# Machine-learning estimates for possibly hypothetical materials (not first-principles results)

Within ML-r2SCAN+rVV10, a-Ta0.45Zn0.43Al0.12O1.157N0.386 (remark: a learned potential made the glass) is found to have a mass density of 7.15 g/cm^3.
Fe89B6Co5 metallic glass was studied in ML-r²SCAN (remark: a learned potential made the glass; the modulus is about 15% above a fully relaxed glass's), where its Young's modulus (Y) equals 151 GPa.
Within ML-HSE06+SOC, In0.625Ga0.375As/In0.1875Al0.5625Ga0.25As on GaAs(110) (remark: this method failed a lab check) is found to have a ΔE_c (In0.1875Al0.5625Ga0.25As relative to In0.625Ga0.375As) of 0.67 eV.
the (0001) P2 Sn3 surface in R-3m, no. 166 was studied in ML-r2SCAN+rVV10, where its E_surf equals 0.36 J m⁻².
ErH2 in contact with ZnSe(001) was studied in ML-r2SCAN with HSE06 band edges (remark: this method failed a lab check; 4f levels left out), where its Schottky barrier Φ_n equals 0.39 eV.
Within ML-r²SCAN, amorphous Ge22Se60Te18 (remark: a learned potential made the glass) is found to have a dielectric constant κ (static) of 10.6.
Within ML-HSE06+SOC, the AlGaSb (Al fraction 0.4375)/HgZnTe (Hg fraction 0.0625) heterojunction, coherently strained to (001)-oriented Si0.75Ge0.25 (remark: this method failed a lab check) is found to have a ΔE_v (Al0.4375Ga0.5625Sb relative to Hg0.0625Zn0.9375Te) of 0.60 eV.
A neutral copper-site vacancy (V_Cu) in Ag1 Ba1 Cu4 in Cmmm, no. 65 (under copper-rich conditions) was studied in ML-r²SCAN, where its formation enthalpy equals 0.33 eV.